Surrogate-model predictions for real and hypothetical materials

ML-r2SCAN+rVV10 gives AgGaS$_2$(101) with an InP(110) overlayer (remark: this method failed a lab check) a work of separation of 0.8 J/m².
an ML model of a dielectric-dependent hybrid + SOC gives PbHf0.75Ti0.25O3/SrHfO3 on Ba0.5Pb0.5TiO3(001) (remark: this method failed a lab check) a hole barrier from the first layer into the second of 1.3 eV.
ML-DFT (r2SCAN) gives Pt$_2$NiV$_5$ (No. 55) a predicted band gap of 0.0 eV.
ML-DFT (r2SCAN) gives a neutral vacant titanium site (VTi) in Ta$_3$TiC$_4$ (No. 221) (at the Ti-rich extreme) a formation energy of 5.1 eV.